Predictions of a model fitted to DFT for real and hypothetical materials (not first-principles results)

Task: estimate the ML-r2SCAN meta-GGA result for the Nb-V-Ga-W compound Nb$_{18}$V$_3$GaW$_2$ (space group R-3m, no. 166).
Answer: spin polarization of the current 0 %

Q: What does ML-r2SCAN meta-GGA give for the Co-Pd-Ga compound CoPdGa$_2$ (space group P4/mmm, no. 123)?
A: The spin polarization of the current is 41 %.

Q: What does ML-r2SCAN meta-GGA give for the lanthanum copper nitride La$_4$CuN$_2$ (space group Cmcm, no. 63)?
A: The spin polarization of the current is 0 %.

Q: What does ML-r2SCAN meta-GGA give for the Ni-Al-Ta compound Ni$_{12}$Al$_3$Ta (space group P4/mmm, no. 123)?
A: The spin polarization of the current is 6 %.

Task: estimate the ML-r2SCAN meta-GGA result for the manganese rhodium germanide MnRh$_4$Ge$_2$ (space group Pmc2$_1$, no. 26).
Answer: spin polarization of the current 23 %

Q: What does ML-r2SCAN meta-GGA give for the La-Ni-Pd compound La$_2$Ni$_3$Pd$_3$ (space group Pmmm, no. 47)?
A: The spin polarization of the current is 2 %.

Q: What does ML-r2SCAN+rVV10 give for the uranium calcium tin nitride UCa$_2$SnN (space group P3m1, no. 156)?
A: The spin polarization of the current is 17 %.

Q: What does ML-r2SCAN meta-GGA give for SrY$_2$UNi$_9$Au$_4$ (space group P-4m2, no. 115)?
A: The spin polarization of the current is -3 %.

Task: estimate the ML-r2SCAN meta-GGA result for the Ni-Zn compound Ni$_4$Zn$_5$ (space group I4/mmm, no. 139).
Answer: spin polarization of the current 34 %

Task: estimate the ML-r2SCAN meta-GGA result for the scandium zirconium copper oxide Sc$_2$ZrCuO (space group P4/mmm, no. 123).
Answer: spin polarization of the current -8 %

Task: estimate the ML-r2SCAN meta-GGA result for Ni$_6$Sb$_2$Pd$_9$Au$_3$ (space group C2/m, no. 12).
Answer: spin polarization of the current 52 %

Q: What does ML-r2SCAN meta-GGA give for the niobium manganese gallium carbide Nb$_2$Mn$_4$Ga$_3$C$_3$ (space group P-31m, no. 162)?
A: The spin polarization of the current is -1 %.

Task: estimate the ML-r2SCAN meta-GGA result for the Co-Rh-Ir-Ga compound CoRhIrGa (space group F-43m, no. 216).
Answer: spin polarization of the current 66 %

Task: estimate the ML-r2SCAN meta-GGA result for the niobium cobalt silicide Nb$_3$Co$_6$Si$_2$ (space group Im-3m, no. 229).
Answer: spin polarization of the current 21 %

Q: What does ML-r2SCAN meta-GGA give for the sodium hafnium rhenium oxide Na$_2$HfReO$_6$ (space group I4/m, no. 87)?
A: The spin polarization of the current is 96 %.

Task: estimate the ML-r2SCAN meta-GGA result for the Rh-Cu-Al compound RhCuAl (space group Pnma, no. 62).
Answer: spin polarization of the current 15 %

Task: estimate the ML-r2SCAN meta-GGA result for the Rh-Au-Ru compound Rh$_3$Au$_2$Ru$_3$ (space group C2/m, no. 12).
Answer: spin polarization of the current 0 %

Q: What does ML-r2SCAN meta-GGA give for Ta6V5Fe (space group Immm)?
A: The spin polarization of the current is 1 %.

Task: estimate the ML-r2SCAN meta-GGA result for the La-Mn-Ga-Mo compound La$_{12}$MnGa$_{12}$Mo$_3$ (space group P2/c, no. 13).
Answer: spin polarization of the current -4 %

Q: What does ML-r2SCAN meta-GGA give for Mn3Ni7 (space group C2/m)?
A: The spin polarization of the current is 63 %.

Q: What does ML-r2SCAN meta-GGA give for the lanthanum chromium arsenide LaCrAs (space group P-62m, no. 189)?
A: The spin polarization of the current is -5 %.

Q: What does ML-r2SCAN meta-GGA give for the cobalt strontium arsenide Co$_3$SrAs$_4$ (space group Pm, no. 6)?
A: The spin polarization of the current is 29 %.

Q: What does ML-r2SCAN meta-GGA give for Zr$_3$Ti$_2$VCu$_{28}$Ni$_{14}$ (space group P4mm, no. 99)?
A: The spin polarization of the current is -4 %.

Task: estimate the ML-r2SCAN meta-GGA result for the Sc-Cr-Ir compound Sc$_6$CrIr$_2$ (space group P-62m, no. 189).
Answer: spin polarization of the current -3 %

Task: estimate the ML-r2SCAN meta-GGA result for TiNbCu4PdPt12Se (space group P4mm).
Answer: spin polarization of the current 2 %

Q: What does ML-r2SCAN meta-GGA give for Hf$_2$Mn$_2$NbAl$_3$Co$_6$Sn$_6$ (space group Cmcm, no. 63)?
A: The spin polarization of the current is 16 %.

Task: estimate the ML-r2SCAN meta-GGA result for the Mn-Ru-Ga compound MnRu$_5$Ga$_4$ (space group P4/mmm, no. 123).
Answer: spin polarization of the current -11 %

Task: estimate the ML-r2SCAN meta-GGA result for Fe4Sc5 (space group P63/mcm).
Answer: spin polarization of the current 38 %

Q: What does ML-r2SCAN meta-GGA give for Co2CaPt5 (space group Pbam)?
A: The spin polarization of the current is 42 %.

Task: estimate the ML-r2SCAN meta-GGA result for FeNi2Cu9 (space group P4/mmm).
Answer: spin polarization of the current 44 %

Q: What does ML-r2SCAN+U give for Sr2Ca6Fe8O21 (space group P1)?
A: The spin polarization of the current is 81 %.

Q: What does ML-r2SCAN meta-GGA give for the V-Pd-Ir compound VPdIr$_2$ (space group P4/mmm, no. 123)?
A: The spin polarization of the current is 15 %.